crystal	symmetry	functional	remark	predicted lowest direct bandgap [eV]
hexagonal Mg3P2	No. 186	ML-r2SCAN	-	2.1
orthorhombic SnTbAuTe3	No. 62	ML-HSE06	4f levels left out	1.1
monoclinic HoAl2N3	No. 9	ML-GW (G₀W₀@r²SCAN)	4f levels left out	4.4
In8FeSe8S4	P-3	ML-r²SCAN+rVV10	-	0.6
monoclinic Li2La4MnFe2Co5O20	No. 7	ML-r²SCAN+U	-	0.6
monoclinic La2Mg3N4	No. 11	ML-HSE06	-	2.0
hexagonal CdHSeF	No. 186	ML-r²SCAN+rVV10	-	1.6
tetragonal K2CdSnO4	No. 82	ML-r2SCAN	-	2.3
monoclinic Tl2Cr2SnSe6	No. 12	ML-HSE06	-	1.1
monoclinic Ca2ScSbN4	No. 13	ML-HSE06	-	2.6
RbK2GaSb2	Ibam	ML-HSE06	-	1.3
Ag2(SeH)Br	P21/m	ML-HSE06	-	2.0
rhombohedral La3IrRh2Se9	No. 161	ML-r²SCAN+rVV10	-	0.7
orthorhombic KSr2Y2InS7	No. 36	ML-r2SCAN	-	2.6
triclinic SrCaAs2S5	No. 2	ML-r²SCAN+rVV10	-	1.8
tetragonal SrY2Zn2O6	No. 139	ML-r²SCAN+U	-	2.8
Li3GaN2	Ibam	ML-r2SCAN	-	3.2
tetragonal CaGe4Te5	No. 87	ML-r²SCAN+rVV10	-	0.8
Bi2B8O15	P21	ML-r2SCAN	-	5.0
Na3In2Si2P3	P-1	ML-r²SCAN+rVV10	-	1.3
cubic ZnSe2	No. 205	ML-HSE06	-	2.0
orthorhombic Si15H14F2Te2O	No. 18	ML-r²SCAN+rVV10	-	2.3
AlGaSn2O6F2	P21/c	ML-HSE06+D3	-	3.9
K9Rb2Li13As6P2	P21/m	ML-HSE06	-	1.6